Estimated by a model fitted to DFT

According to estimated r²SCAN+rVV10, ThRh<sub>3</sub>(111) grown on monoclinic HfZrO<sub>4</sub>(10-2) [ferroelectric hafnia (210)] (remark: this method failed a lab check: work of separation) has a work of interfacial separation of 1.8 J/m2.
At the estimated r²SCAN+rVV10 level, MgTi<sub>2</sub>O<sub>5</sub>(110) grown on rhombohedral Ga<sub>2</sub>O<sub>3</sub>(01-12) shows a work of interfacial separation of 1.5 J/m2.